Estimated by a model fitted to DFT

formula  method  remark  work of separation [J m-2]
tetragonal zinc tin arsenide (100) with a tetragonal TiGa$_3$(112) overlayer  ML-r²SCAN+rVV10  this method failed a lab check: work of separation  1.42
cubic chromium nitride (100) with a pyrite-type copper disulfide (100) overlayer  ML-r²SCAN+rVV10  this method failed a lab check: work of separation  0.95